| compound | space group | theory | reflectance (633 nm) [%] |
|---|---|---|---|
| Mg<sub>2</sub>Au<sub>4</sub>ZnAl | R-3m | ML-r2SCAN | 76.4 |